Surrogate-model predictions

* 4H-SiC in P63mc, boron in place of one carbon atom next to sulfur on the silicon site: ML-HSE06 (remark: shallow levels aren't counted) 0/-1 ionization level above the VBM 2.91 eV
* monoclinic HfO2, C in place of one Hf atom next to a Cu atom at an interstitial site: ML-HSE06 (remark: shallow levels aren't counted) ε(+3/+2) referenced to the valence band edge 0.62 eV
* β-Ga2O3, Sb on Ga's site next to Y on Ga's site: estimated HSE06 (remark: shallow levels aren't counted) thermodynamic charge transition level (+2/0) from the valence band 3.36 eV
* alpha-Al2O3 in R-3c, Na substituting for Al beside Li in place of one Al atom: ML-estimated HSE06 (remark: shallow levels aren't counted) ε(-1/-2) referenced to the valence band edge 1.85 eV